Machine-learning estimates, not calculations

bulk 2H-WSe2, hafnium replacing a tungsten atom next to a phosphorus atom occupying a selenium site by ML-predicted HSE06 (remark: shallow levels aren't counted) => transition level below conduction band (-2/-3) 0.22 eV
Si2N2O (Cmc21), Nb replacing a Si atom beside Mg replacing a Si atom by surrogate HSE06 => binding energy evaluated at the conduction band's bottom -1.11 eV